Estimated by a model fitted to DFT

1. film of tetragonal NbPd3(112) on face-centered cubic Ag(111): estimated r2SCAN+rVV10 work of separation W_sep 3.07 J/m^2
2. film of tetragonal TaP(101) on tetragonal MoB(001): estimated r2SCAN+rVV10 work of separation W_sep 3.68 J/m^2
3. film of cubic ScB12(111) on cubic LaMg2(111): estimated r2SCAN+rVV10 work of separation W_sep 4.59 J/m^2
4. film of tetragonal Ba2CaWO6(101) on orthorhombic ScAlN2(100) [wurtzite (11-20)]: estimated r2SCAN+rVV10 work of separation W_sep 1.73 J/m^2
5. I4/mmm Sr4P2O(101) on P63mc AlN(11-20): estimated r2SCAN+rVV10 work of separation W_sep 1.61 J/m^2
6. film of cubic Ba3SnO(100) on orthorhombic Y3TaO7(010): estimated r2SCAN+rVV10 (remark: this method failed a lab check: work of separation) work of separation W_sep 1.36 J/m^2
7. K(110)–LiF(001) interface: estimated r2SCAN+rVV10 (remark: this method failed a lab check: a work of adhesion's change between two substrates) work of separation W_sep 0.23 J/m^2
8. film of orthorhombic BiTaO4(010) on monoclinic ZrS3(001): estimated r2SCAN+rVV10 work of separation W_sep 0.26 J/m^2